compound  method  remark  Schottky barrier Φ_n [eV]
Ir2P(111)/RbLaSe2(10-14) interface, fit 2  ML-r2SCAN+rVV10 with HSE06 band edges  this method failed a lab check  1.21
Pd(110)/ZnSb2O6(100) interface  ML-r2SCAN+rVV10 with HSE06 band edges  this method failed a lab check  0.16
Cu(100)/ScF3(110) interface  ML-r2SCAN+rVV10 with HSE06 band edges  this method failed a lab check  1.91
Pm-3m TiIr3(100) on Pnma GdGaO3(100)  ML-r2SCAN+rVV10 with HSE06 band edges  this method failed a lab check; 4f levels left out  2.18
Ta3Al2C(100)/cubic CdSe(110) interface, fit 2  ML-r2SCAN+rVV10 with HSE06 band edges  this method failed a lab check  -0.16
ZrC(100)/KBrO3(11-20) interface  ML-r2SCAN+rVV10 with HSE06 band edges  this method failed a lab check  1.43
FeAl6(100)/Si2N2O(100) interface  ML-r2SCAN+rVV10 with HSE06 band edges  this method failed a lab check  3.50
AcH2(111)/BaMg2Bi2(0001) interface  ML-r2SCAN+rVV10 with HSE06 band edges  this method failed a lab check  0.05
WSi2(110)/BaAgP(10-12) interface  ML-r2SCAN+rVV10 with HSE06 band edges  this method failed a lab check  0.36
BaPd(010)/CaO2(001) interface  ML-r2SCAN+rVV10 with HSE06 band edges  this method failed a lab check  1.50
Zr5Te6(10-10)/cubic ZrO2(111) interface  ML-r2SCAN+rVV10 with HSE06 band edges  this method failed a lab check  0.60
MoP2(111)/AgAlTe2(103) interface, fit 4  ML-r2SCAN+rVV10 with HSE06 band edges  this method failed a lab check  1.26